Predictions of a model fitted to DFT for materials that may not exist (not calculations)

compound; functional; remark; mass density [g/cm^3]
melt-quenched amorphous NbBiSiOx (Nb:Bi:Si = 45:45:10); ML-r²SCAN+rVV10; a learned potential made the glass; 6.19